Machine-learning estimates for materials that may not exist (not first-principles results):

Crystal & Functional & Remark & CBO (barrier for electrons) [eV] \\
\hline
amorphous Er$_{0.6}$Sc$_{0.4}$O$_{1.5}$/Ge stack & ML-r2SCAN with hybrid band edges & a learned potential made the glass; this method failed a lab check; 4f levels left out & 2.72 \\
amorphous Ta$_{0.7}$La$_{0.3}$O$_{2.2}$/WS$_2$ monolayer stack & ML-r2SCAN with hybrid band edges & a learned potential made the glass; this method failed a lab check & 1.47 \\